Within an ML model of a dielectric-dependent hybrid with spin–orbit coupling, the interface of LaGaxSc1−xO3 (x = 0.25) with LaAlxLu1−xO3 (x = 0.5), pseudomorphic on KNbO3(001) (remark: this method failed a lab check) is found to have an E_v(first layer) - E_v(second layer) of -0.20 eV. β-Al1.5In0.5O3/β-AlIn0.25Ga0.75O3 on β-Al0.25Ga1.75O3(001) was studied in an ML model of a dielectric-dependent hybrid with spin–orbit coupling (remark: this method failed a lab check), where its E_v(first layer) - E_v(second layer) equals -0.11 eV.